Machine-learning estimates, not calculations

SrF₂(110) [Fm3̄m] with a HfO₂(110) [Pca2₁] overlayer
functional: ML-predicted r2SCAN+rVV10
work of separation: 1.39 J/m²

TiAlN₂(001) [P4/mmm] [rock salt (100)] with a MnGa(001) [P4/mmm] overlayer
functional: ML-predicted r2SCAN+rVV10
work of separation: 2.48 J/m²

Cmcm ZrGe2(010) on P4/mmm NbIr(100)
functional: ML-predicted r2SCAN+rVV10
work of separation: 4.36 J/m²

KH(100) [Fm3̄m] with a GaO₂H(100) [Pnma] overlayer
functional: ML-predicted r2SCAN+rVV10
work of separation: 0.48 J/m²

Pm-3n Mo3Ge(110) on Pnma SrNbO3(100)
functional: ML-predicted r2SCAN+rVV10
work of separation: 2.66 J/m²

Cs₂ZrCl₆(111) [Fm3̄m] with a Si₃N₄(0001) [P6₃/m] overlayer
functional: ML-predicted r2SCAN+rVV10
work of separation: 0.54 J/m²

ScB₂(0001) [P6/mmm] with a Co(111) [Fm3̄m] overlayer
functional: ML-predicted r2SCAN+rVV10
work of separation: 5.35 J/m²

AlInN₂(010) [Pmc2₁] [wurtzite (10-10)] with a HfSi₂(010) [Cmcm] overlayer
functional: ML-predicted r2SCAN+rVV10
remark: this method failed a lab check: work of separation
work of separation: 2.57 J/m²